Values estimated by a neural network for known or invented materials (not simulated directly)

formula & symmetry & system & theory & remark & result \\
\hline
β-BeO & - & N incorporated on the O sublattice, defect formation energy minimized over growth conditions & ML-r2SCAN with HSE06 band edges & further charges may be stable & formation energy with Fermi level in mid gap 0.9 eV \\
non-crystalline Si0.59Al0.35Sc0.06O1.795 & - & - & ML-r²SCAN & a learned potential made the glass & formation energy -3.0 eV/atom \\
orthorhombic CaTiO3(010) deposited on tetragonal BaS3(101) & - & - & ML-r2SCAN+rVV10 with HSE06 band edges & - & valence offset (film less substrate) -2.1 eV \\
monoclinic NaHoMgWN4 & Pc, #7 & - & ML-r²SCAN & - & static dielectric constant 11 \\
amorphous Mg45Si34Ti21 oxynitride with 26% N & - & - & ML-HSE & a learned potential made the glass & estimated gap with tail states 3.5 eV \\
a-W0.52Ti0.42Zr0.06 & - & - & ML-r²SCAN & a learned potential made the glass & density 12.0 g/cm³ \\
P63/mmc BN(0001) on I4/mmm K2MgH4(001) & - & - & ML-r2SCAN+rVV10 with HSE06 band edges & - & valence offset (film less substrate) -2.3 eV \\
DyBiO3 & R-3 & - & ML-r²SCAN & - & formation energy -2.5 eV per atom \\
tetragonal La3Nd2Zn19Cu4Ni8 & I41/amd, #141 & - & ML-r²SCAN & - & formation energy -0.3 eV per atom \\
non-crystalline Ge0.42As0.04Se0.54 & - & - & ML-r2SCAN+D3 & a learned potential made the glass & estimated gap without tail states 1.6 eV \\
Rb2CaSn2S4 & C2/m & - & ML-r2SCAN+rVV10 & - & hole mass 0.8 m_e \\
non-crystalline Al0.19Si0.55Se0.26 & - & - & ML-r2SCAN+rVV10 & a learned potential made the glass & formation energy -0.3 eV/atom \\
non-crystalline Bi0.36Ti0.25Ga0.24La0.15O1.625 & - & - & ML-r2SCAN+rVV10 & a learned potential made the glass & Young's modulus 72 GPa \\
KLuO2 & P63/mmc & (0001) surface & ML-r²SCAN & - & ionization energy 1.7 eV \\
monolayer SnS2 on TaN(100) & - & - & ML-r2SCAN+rVV10 & - & unrelaxed work of separation 4.6 J/m² \\
non-crystalline Al0.73Sr0.24Si0.03O1.395 & - & - & ML-r²SCAN & a learned potential made the glass & estimated gap with tail states 4.0 eV \\
RhTe2/ML Bi2Te3 contact & - & - & ML-r2SCAN+rVV10 & - & unrelaxed work of separation 0.3 J/m² \\
hexagonal SrMn3Fe9Si2Ni4Au & P-6m2, #187 & - & ML-r²SCAN & - & plasma frequency 3.1 eV \\
delta-SrSiO3 & - & Li incorporated on the Sr sublattice & ML-HSE & further charges may be stable & transition level above valence band (0/-1) 0.8 eV \\
BeCdSe2 & Pna21 & - & ML-r2SCAN+rVV10 & - & shear modulus 29 GPa \\
monoclinic MgCd2Te3 & Cc, #9 & N incorporated on the Te sublattice & ML-r2SCAN+rVV10 with HSE06 band edges & further charges may be stable & transition level above valence band (0/-1) 0.1 eV \\
monoclinic Sr12Sc18Nb5Al9Zn6 & P21/m, #11 & - & ML-r²SCAN & - & estimated band gap 0.0 eV \\
cubic LuNiSb(110) deposited on cubic CdSe(110) & - & - & ML-r2SCAN+rVV10 with HSE06 band edges & - & valence offset (film less substrate) 1.8 eV \\
monoclinic Bi2TeO6 & C2/c, #15 & - & ML-HSE & - & estimated band gap 3.5 eV \\
Bi3MgAl4 & Im-3m & (211) surface & ML-DFT-LDA & - & surface energy 0.4 J/m² \\
Cr(110)/ML WSe2 contact & - & - & ML-r2SCAN+rVV10 & - & unrelaxed work of separation 1.4 J/m² \\
Si5O(PO4)6 & R-3 & - & ML-HSE & - & estimated band gap 8.0 eV \\
orthorhombic Ca6Al2Sb & Immm, #71 & - & ML-r²SCAN & - & shear modulus 19 GPa \\
cubic DyCu4Pt & F-43m, #216 & - & ML-r²SCAN & - & shear modulus 52 GPa \\
β-Al0.75In0.25GaO3/β-Al1.5In0.5O3 on β-Ga2O3(001) & - & - & an ML model of a dielectric-dependent hybrid + SOC & this method failed a lab check & electron barrier from the first layer into the second 0.4 eV \\
(0001) rhombohedral Cu5AlS4 surface & R3m, #160 & - & ML-RPBE & - & adsorption energy of N by RPBE 2.1 eV \\
hexagonal Ru(10-10)/orthorhombic SrH2(001) junction & - & - & ML-r2SCAN+rVV10 & this method failed a lab check & work of separation 2.1 J/m² \\